Estimated by a model fitted to DFT

With ML-estimated DFT-HSE06, we obtain for a complex of oxygen-site arsenic and an oxygen monovacancy in ferroelectric orthorhombic HfO2 (remark: shallow levels aren't counted) a transition level above valence band (0/-1) of 4.35 eV.